Estimated by a model fitted to DFT

Within ML-estimated HSE06, the first-neighbour pair formed by substitutional Sc on the Si site and one C atom in place of a host O atom in α-quartz SiO2 is found to have a binding energy (positive if they attract) (C_O(+2) + Sc_Si(-1) → C_O–Sc_Si(+1)) of 3.95 eV.
Within surrogate HSE06, a nearest-neighbor pair of Sc at a Hf site and a La atom occupying a Zr site in Hf0.5Zr0.5O2 in hafnia's polar orthorhombic form, with Hf and Zr in alternate (001) planes is found to have a binding energy when E_F lies at the host's own trapped hole's level of 0.94 eV.
Within surrogate HSE06, an indium atom occupying a gallium site next to zinc in place of one gallium atom in β-Ga2O3 is found to have a binding energy of the neutral pair of 0.03 eV.
Within ML-HSE06, the first-neighbour pair formed by a single Li interstitial and the W_Zr substitutional defect in monoclinic ZrO2 is found to have a neutral binding energy of 0.75 eV.
Ag substituting for In paired with an extra, interstitial K atom in bixbyite In2O3 was studied in ML-predicted HSE06, where its binding energy (positive if they attract) (between neutral defects) equals 2.19 eV.
Within ML-HSE06, B on Zn's site next to Lu on In's site in InGaZnO4 (P2/m) (an ordered alloy) is found to have a binding energy (positive if they attract) (Fermi level at mid-gap) of 0.14 eV.
Within ML-estimated HSE06, an extra, interstitial H atom paired with a Li interstitial in monoclinic HfO2 is found to have a binding energy (positive if they attract) (Fermi level at the conduction band's bottom) of 0.06 eV.
Within ML-HSE06, a complex of N at a site normally held by O and the Cu interstitial at nearest-neighbour separation in orthorhombic Si2N2O is found to have a binding energy (positive if they attract) (Fermi level at the conduction band's bottom) of -0.22 eV.
Al on C's site next to P on Si's site in 4H-SiC was studied in ML-HSE06, where its charge-neutral pair binding energy equals 3.18 eV.
Within surrogate HSE06, a complex of germanium on the zinc site and germanium on the zinc site in zinc-blende ZnSe is found to have a binding energy (positive if they attract) (between neutral defects) of 0.29 eV.
A complex of a C_N substitution and calcium at a boron site in bulk hexagonal BN was studied in estimated HSE06, where its binding energy with pair and constituents neutral equals 1.41 eV.
Within estimated HSE06, the 1NN complex of Zn occupying one Sc site with a single Na interstitial in bixbyite Sc2O3 is found to have a complex binding energy, Zn_Sc(+1) + Na_i(+1) → Zn_Sc–Na_i(+2) of 0.26 eV.
A complex of one Se atom in place of a host P atom and a single La atom replacing Ga at nearest-neighbour separation in zinc-blende GaP (F-43m) was studied in estimated HSE06, where its binding energy (positive if they attract) (La_Ga(0) + Se_P(+1) → La_Ga–Se_P(+1)) equals 0.13 eV.
Within ML-predicted HSE06, lanthanum replacing a silicon atom beside arsenic in place of one silicon atom in β-Si3N4 is found to have a fixed-charge binding energy for As_Si(-1) + La_Si(-1) → As_Si–La_Si(-2) of -0.07 eV.
Within ML-predicted HSE06, a nearest-neighbor pair of a Be_i interstitial and zirconium replacing a zinc atom in wurtzite ZnO is found to have a binding energy in the neutral charge state of -0.76 eV.
A complex of substitutional C on the La sublattice and an O atom at an interstitial site in hexagonal La2O3 was studied in estimated HSE06, where its neutral binding energy equals 2.8 eV.
Within ML-HSE06, the Na interstitial in the first coordination shell of the F_N substitutional defect in wurtzite GaN (P63mc) is found to have a binding energy with the Fermi level at the valence band's top of -1 eV.
Within surrogate HSE06, I substituting for O paired with substitutional Li on the Al sublattice in α-Al2O3 is found to have a binding energy for I_O(+1) + Li_Al(0) → I_O–Li_Al(+1) of 3.39 eV.
Within estimated HSE06, Li on Mo's site next to Zn on Mo's site in molybdenite (MoS2) (P63/mmc) is found to have a pair binding energy at total charge 0 of 1.33 eV.
Within ML-estimated HSE06, Ni on the Ge site paired with a Ge vacancy in α-quartz GeO2 (P3121) is found to have a complex binding energy, Ni_Ge(-2) + v_Ge(-2) → Ni_Ge–v_Ge(-4) of -0.91 eV.
Within surrogate HSE06, the nearest-neighbour pair of an extra H atom between lattice sites and an extra Cu atom between lattice sites in SiGe, ordered as zinc blende (the real alloy is random) is found to have a binding energy with the Fermi level at mid-gap of 0.9 eV.
Within ML-estimated HSE, interstitial H next to interstitial vanadium (V, which isn't a vacancy) in CaF2 (Fm-3m) is found to have a binding energy (energy released on pairing) for Fermi level in the middle of the gap of -0.49 eV.
Within ML-predicted HSE06, B at a Si site next to a H atom occupying a Si site in silicon is found to have a binding energy with the Fermi level at the conduction band's bottom of -0.73 eV.
Within surrogate HSE06, As at an Al site next to interstitial Cl in zinc-blende AlAs is found to have a neutral binding energy of 1.07 eV.